Note: every value here is a machine-learned estimate of the named method's result; none was calculated or measured. Some random noise has been added.

The interstitial trapping energy (energy before capture minus energy after, neutral charge states throughout) obtained with surrogate HSE06 for a single niobium interstitial trapped by the N3V complex in diamond cubic Si (Fd-3m) is 1.64 eV.
The pair binding energy (energy released on pairing) for neutral pair from neutral constituents for a lithium substitutional on indium next to sodium at an interstitial site in IGZO (P2/m, modeled as an ordered alloy), according to surrogate HSE06, is 4.35 eV.
For the Zr_i defect at the plane of contact between Rh2Ge and SiGe(100) (remark: an idealized interface), we find the surrogate r2SCAN best-site segregation energy (interface minus semiconductor interior) to be about -2.28 eV.
For the (Ag_Ti–W_Sr) defect complex in tetragonal SrTiO3, we find the surrogate HSE06 pair binding energy (neutral pair from neutral constituents, positive means attraction) to be 5.3 eV.
The impurity-modified work of separation obtained with surrogate r2SCAN for an overlayer of Au(111) on rhombohedral trifluoride-structured AlF3(01-12) with hydrogen at a dose of 9.0e14 cm^-2 at the buried interface (remark: not checked against measurements) is 0.09 J m⁻².
For a system consisting of Sb(0001) bonded to Nb-terminated aluminium diboride-structured NbB2(0001) with sulfur at an areal density of 7.4 nm^-2 in between (remark: this method has passed no lab check, and failed one on pairs that react), the surrogate r2SCAN+rVV10 relaxed work of separation (impurity left on the energetically preferred surface) is 0.7 J m⁻².
The surrogate r2SCAN interfacial segregation energy (energy at the preferred interface site, taking the semiconductor interior as zero) for the PtGe/Si(111) interface with the sodium interstitial (remark: an idealized interface) is about -1.65 eV.
For a system consisting of a pair made of a Ca-for-Si substitution and H at an interstitial site in zinc-blende GeSi (an ordered alloy), the surrogate HSE06 binding energy of the complex for neutral defects (positive means attraction) is 2.3 eV.
With the surrogate HSE06 functional, the pair binding energy (neutral pair from neutral constituents, isolated defects minus complex) for the Sr–Fe complex (Sr_Ge–Fe_Si) in zinc blende Si0.5Ge0.5 (#216, atomically ordered alloy) works out to about 2.0 eV.
For the Pt(111)/lithium niobate-structured LiNbO3(11-20) stack with 12.2 chlorine atoms per square nanometre between the layers (remark: this method failed a lab check: a work of adhesion's change between two substrates), we find the surrogate r2SCAN+rVV10 relaxed separation work to be about 1.1 J m⁻².
With exchange and correlation described by surrogate HSE06, the binding energy (positive if they attract) (between neutral defects) for an Au interstitial defect adjacent to Ge-site Mn (Au(i)–Mn(Ge)) in zinc-blende SiGe (an ordered alloy) is 1.5 eV.
